Surrogate-model predictions

## 4H-SiC in P63mc, nearest-neighbor pair of a Sc_Si substitution and substitutional O on the C sublattice
surrogate HSE06 results
remark: shallow levels aren't counted
(+1/0) level measured from the valence band maximum: 2.52 eV

## diamond cubic Si in Fd-3m, Cl_i-Li_i pair
surrogate HSE06 results
remark: shallow levels aren't counted
ε(+2/+1) above the valence band maximum: 0.67 eV

## 2H-WSe2 in P63/mmc, interstitial C next to interstitial F
surrogate HSE06 results
remark: shallow levels aren't counted
location of ε(0/-1) above the valence band edge: 1.35 eV

## monoclinic HfO2 in P21/c, Mg_Hf-Na_i pair
ML-estimated HSE06 results
remark: shallow levels aren't counted
thermodynamic +1/-1 level above the valence band: 0.99 eV

## rutile SnO2 in P42/mnm, C_O-Mn_i complex
estimated HSE06 results
remark: shallow levels aren't counted
thermodynamic +8/+5 level above the valence band: 0.65 eV

## corundum (Al2O3), nearest-neighbour pair of a single Hf atom replacing Al and the Y_Al substitutional defect
estimated HSE06 results
remark: shallow levels aren't counted
+1/0 thermodynamic level (from VBM): 6.46 eV

## hexagonal La2O3 in P-3m1, As substituting for O immediately neighbouring Zn substituting for La
ML-estimated HSE06 results
remark: shallow levels aren't counted
+2/0 thermodynamic level (from VBM): 2.48 eV

## bixbyite In2O3 in Ia-3, interstitial Li next to interstitial vanadium (V, which isn't a vacancy)
estimated hybrid DFT (HSE06) results
remark: shallow levels aren't counted
transition level above valence band (+4/+3): 1.66 eV

## wurtzite AlN, Ga on N's site next to Mg on Al's site
surrogate HSE06 results
remark: shallow levels aren't counted
transition level above valence band (+2/+1): 1.58 eV

## cubic BN, Re atom occupying a B site next to Si substituting for B
ML-predicted HSE06 results
remark: shallow levels aren't counted
transition level above valence band (-1/-2): 5.73 eV

## m-ZrO2, Ba on Zr's site next to interstitial F
surrogate HSE06 results
remark: shallow levels aren't counted
transition level for -1/-3 relative to the VBM: 2.28 eV

## wurtzite GaN, P on N's site next to interstitial Mn
surrogate HSE06 results
remark: shallow levels aren't counted
ε(+2/+1) referenced to the valence band edge: 1.6 eV